Machine-learning estimates, not calculations

Fm-3m CoSi2(111) on P4/mmm CuAu(001) | estimated r²SCAN+rVV10 | work per unit area to separate the interface into two free surfaces 3.25 J/m²
Pm-3m LaB6(111) on Cmcm NiB(010) | estimated r²SCAN+rVV10 | work per unit area to separate the interface into two free surfaces 2.06 J/m²
Mn5Ge3(10-10)/AlInAs2(100) [zincblende (110)] junction | estimated r²SCAN+rVV10 (remark: this method failed a lab check: work of separation) | work per unit area to separate the interface into two free surfaces 1.46 J/m²
P6222 TaGe2(0001) on R-3m B(10-11) | estimated r²SCAN+rVV10 (remark: this method failed a lab check: work of separation) | work per unit area to separate the interface into two free surfaces 3.48 J/m²